Surrogate-model predictions

| crystal | theory | remark | work of separation [J m⁻²] |
|---|---|---|---|
| IrGe (001)/AuSn<sub>4</sub> (110) interface | ML-predicted r²SCAN+rVV10 | - | 2 |
| CuSe<sub>2</sub> (010)/SnSe<sub>2</sub> (0001) interface | ML-predicted r²SCAN+rVV10 | this method failed a lab check: work of separation | 0.2 |